None of the values below was calculated or measured; each is a machine-learned estimate of what the named method would yield. Some random noise has been added.

For a system consisting of As on Se's site next to interstitial Ag in 2H-WSe2 (P63/mmc), the ML-predicted HSE Eb (isolated defects minus complex) for neutral pair from neutral constituents is 2.12 eV.
Turning to an Al substitutional paired with a Br substitutional in C (carbon) (Fd-3m, no. 227), the ML-predicted HSE complex binding energy for neutral defects (positive if bound) amounts to 6.30 eV.
The predicted pairing energy (neutral defects, > 0 is attractive) for Mg on Sn's site next to interstitial Cu in rutile SnO2 (P42/mnm), using ML-predicted HSE, is 3.68 eV.
The entry for the carbon–palladium complex (C_As–Pd_i) in zinc-blende GaAs (F-43m) records the ML-predicted HSE E_bind (neutral pair from neutral constituents, positive if bound) as about 1.10 eV.
Entry for gold in an interstitial position adjacent to nitrogen-site selenium in β-Si$_3$N$_4$: ML-predicted HSE complex binding energy for neutral defects (> 0 is attractive) = 2.4 eV.
If ML-predicted HSE is used for P on As's site next to interstitial Cu in zinc-blende AlAs (F-43m), the resulting pair binding energy (positive = bound) for neutral defects is about 0.36 eV.
According to ML-predicted HSE, the binding energy of the complex (neutral pair from neutral constituents, energy released on pairing) for Be on Sn's site next to Cu on Sn's site in alpha-SnO (P4/nmm) equals 0.56 eV.
ML-predicted HSE binding energy of the complex (positive means attraction) for neutral defects for Ag on Ga's site next to interstitial N in β-Ga2O3 (C2/m): 1.93 eV.
System: the Bi-W pair (Bi$_{\mathrm{O}}$–W$_{\mathrm{La}}$) in hexagonal lanthanum oxide; functional: ML-predicted HSE; pairing energy for neutral defects (positive = bound): 1.58 eV.
We consider a Ce-site vacancy adjacent to Pd on the Ce site in ceria (CeO₂), for which the ML-predicted HSE Eb for neutral defects (positive if bound) is about -0.99 eV.
At the ML-predicted HSE level, the binding energy E_b (positive if bound) for neutral pair from neutral constituents for the Bi–In complex (Bi_O–In_Zn) in zinc(II) oxide is 1.08 eV.
ML-predicted HSE binding energy (positive if they attract) (between neutral defects) for interstitial Ag next to interstitial Ni in anatase TiO2 (I41/amd): 0.0 eV.
In the case of H in an interstitial position next to Ta replacing In (H<sub>i</sub>–Ta<sub>In</sub>) in InGaZnO<sub>4</sub> (P2/m, ordered alloy), the pairing energy for neutral pair from neutral constituents (energy released on pairing) from ML-predicted HSE is about 0.1 eV.
The entry for a complex of substitutional sodium and iron at an interstitial site in cubic C (Fd3̄m) records the ML-predicted HSE complex binding energy (positive = bound) for neutral pair from neutral constituents as about 8.1 eV.
ML-predicted HSE predicts the binding energy for neutral defects (positive = bound) for the (Niᵢ–Li_In) defect complex in CuAu-I ordered In₀.₅Ga₀.₅As (P-4m2, atomically ordered alloy) to be 1.39 eV.
In the case of Re on the Zn site paired with a B interstitial (Re_Zn–Bᵢ) in ZnTe (F4̄3m, cubic), the E_b (neutral defects, positive if bound) from ML-predicted HSE is about 3.18 eV.
What does ML-predicted HSE give for the complex binding energy (neutral pair from neutral constituents, positive means attraction) of C_O–In_Ge in α-quartz GeO2? 2.9 eV.
